Surrogate-model predictions

We ran ML-HSE06 on Be on Al's site next to interstitial C in α-Al2O3 (remark: shallow levels aren't counted) and found that its 0/-1 thermodynamic level (from VBM) is 4.67 eV.
We ran ML-estimated HSE06 on a complex of an arsenic atom occupying a nitrogen site and a sodium atom occupying an aluminum site in wurtzite AlN and found that its energy released by the reaction As_N(+1) + Na_Al(-1) → As_N–Na_Al(0) is 2.4 eV.
When the Si-on-Zn substitution paired with Be on the In sublattice at nearest-neighbour distance in InGaZnO4 [P2/m] (an ordered alloy) is calculated with ML-HSE06 (remark: shallow levels aren't counted), the ε(+2/+1) referenced to the valence band edge is 0.25 eV.
We ran estimated HSE06 on the Ni interstitial [+1] in Y3Al5O12 [Ia-3d] (garnet) and found that its rate-limiting migration barrier is 0.5 eV.
We ran ML-estimated HSE06 on In replacing a Be atom next to interstitial F in α-BeO and found that its fixed-charge binding energy for In_Be(-1) + F_i(-3) → In_Be–F_i(-4) is 1.01 eV.
We ran surrogate HSE06 on one F atom in place of a host N atom and one Cu atom in an interstitial position on neighbouring sites in wurtzite GaN and found that its charge-conserving binding energy for F_N(0) + Cu_i(-1) → F_N–Cu_i(-1) is 1.23 eV.
When Mo migration by the vacancy mechanism in Sc2O3 [Ia-3] (bixbyite, on Sc's site, paired with a vacancy of Sc, charge -2) is calculated with ML-predicted r2SCAN, the rate-limiting migration barrier is 3.18 eV.
When the interstitial Ga atom, q = +1 in zinc-blende AlAs is calculated with surrogate HSE06, the migration barrier is 1.23 eV.
We ran ML-HSE06 on an extra, interstitial K atom beside a F_i interstitial in silicon and found that its pair binding energy (F_i(-1) + K_i(+1) → F_i–K_i(0)) is 0.86 eV.
When Na on the Mg sublattice adjacent to As at a site normally held by O in B1 MgO is calculated with ML-HSE06, the reaction energy gain for As_O(-1) + Na_Mg(-1) → As_O–Na_Mg(-2) is -0.48 eV.
When substitutional N on the O sublattice beside Ge on the La site in hexagonal La2O3 [P-3m1] is calculated with estimated HSE06 (remark: shallow levels aren't counted), the +3/0 level, VBM-referenced is 2.08 eV.
When the 0 state of Ti on interstitial sites in monoclinic HfO2 is calculated with ML-estimated r2SCAN, the energy barrier for diffusion (excluding formation) is 2.72 eV.
We ran ML-estimated HSE06 on substitutional In on the Si sublattice beside Ge replacing a C atom in 4H-SiC (remark: shallow levels aren't counted) and found that its thermodynamic +1/0 level above the valence band is 0.49 eV.
When Ti substituting for Hf paired with a W_Hf substitution in HfZrO4 [Pc] (an ordered alloy) is calculated with ML-estimated HSE06 (remark: shallow levels aren't counted), the thermodynamic 0/-1 level above the valence band is 3.75 eV.
We ran estimated HSE06 on the interstitial Sb atom in charge state +1 in C [Fd-3m] (diamond-cubic) and found that its energy barrier for diffusion (excluding formation) is 5.9 eV.
When a nearest-neighbor pair of Si in place of one Sn atom and Re at a Sn site in α-SnO [P4/nmm] is calculated with ML-estimated HSE06, the pair binding energy for a Fermi level at the valence band's top is 0.14 eV.
We ran ML-HSE06 on the As_Zr-Sr_Si complex in ZrSiO4 [I41/amd] and found that its neutral complex dissociation energy is 3.58 eV.
We ran ML-estimated HSE06 on a nearest-neighbor pair of substitutional Sr on the Si sublattice and C in place of one Si atom in beta-Si3N4 and found that its defect-pair binding energy for C_Si(0) + Sr_Si(0) → C_Si–Sr_Si(0) is 1.98 eV.
When the 1NN complex of a single Ag atom replacing Ga with a single Zn atom replacing Ga in β-Ga2O3 is calculated with estimated HSE06, the binding energy (positive if they attract) (Ag_Ga(0) + Zn_Ga(-1) → Ag_Ga–Zn_Ga(-1)) is 0.27 eV.
When the 0 state of the interstitial Si atom in ZnS [F-43m] (zinc-blende) is calculated with estimated r2SCAN, the long-range migration barrier is 0.81 eV.
When the first-neighbour pair formed by the Co-on-Si substitution and substitutional Si on the Ge site in SiGe, ordered as zinc blende (the real alloy is random) is calculated with estimated HSE06, the binding energy with the Fermi level at the valence band's top is 0.53 eV.
When C on Se's site next to W on Zn's site in zinc-blende ZnSe [F-43m] is calculated with ML-predicted HSE06 (remark: shallow levels aren't counted), the ε(+1/0) above the valence band maximum is 0.28 eV.
We ran ML-predicted HSE06 on the first-neighbour pair formed by a single O vacancy and an extra Cl atom between lattice sites in C-type Y2O3 (remark: shallow levels aren't counted) and found that its transition level above valence band (+2/+1) is 1.46 eV.
When Al replacing a W atom next to Nb in place of one W atom in 2H-WSe2 [P63/mmc] is calculated with ML-HSE06, the charge-neutral pair binding energy is 0.26 eV.
When the Al_Mo-Se_S complex in 2H-MoS2 [P63/mmc] is calculated with surrogate HSE06, the reaction energy gain for Al_Mo(-1) + Se_S(0) → Al_Mo–Se_S(-1) is 0.05 eV.
We ran ML-predicted HSE06 on the first-neighbour pair formed by Zn substituting for Ge and substitutional In on the Ge site in germanium and found that its complex binding energy for total charge -3 is -0.88 eV.
When interstitial S with charge -2 in InP (zinc-blende) is calculated with estimated HSE06, the long-range migration barrier is 1.18 eV.
When Mg on N moving with a neighbouring V_N in TaN (WC-type) is calculated with ML-estimated r2SCAN, the migration barrier is 4.43 eV.
We ran estimated r2SCAN on Na_Ni bound to a nearest-neighbour Ni vacancy in NiSi (orthorhombic) and found that its migration enthalpy is 2.29 eV.
We ran estimated r2SCAN on interstitial W atoms in charge state +4 in GeO2 [P3121] (α-quartz) and found that its long-range migration barrier is 1.53 eV.
When interstitial Cr directly beside the Mo_B substitutional defect in cubic BN is calculated with ML-predicted HSE06, the energy released by the reaction Mo_B(-1) + Cr_i(0) → Mo_B–Cr_i(-1) is 2.64 eV.
We ran estimated HSE06 on the Nb_La-Y_Al complex in rhombohedral LaAlO3 and found that its binding energy (positive if they attract) (Fermi level at mid-gap) is 0.4 eV.